Calculated results with some random noise added

ZrO2, F_O with a neighbouring V_O in the +1 charge state, monoclinic; approximate r2SCAN; activation energy for migration (within the (1 0 0) plane): 2.02 eV
beta-Ga2O3 [C2/m], lithium interstitial beside zinc substituting for gallium; approximate HSE06; transition level below conduction band (+1/0): 3.2 eV
monoclinic HfO2, complex of the V_O defect and Mg at a site normally held by Hf at nearest-neighbour separation; approximate HSE06; binding energy for Mg_Hf(-2) + v_O(+1) → Mg_Hf–v_O(-1): 0.88 eV
diamond cubic Si [Fd-3m], 1NN complex of a single Fe interstitial with B substituting for Si; approximate HSE06; complex binding energy, B_Si(-1) + Fe_i(+1) + h⁺ → B_Si–Fe_i(+1): 0.84 eV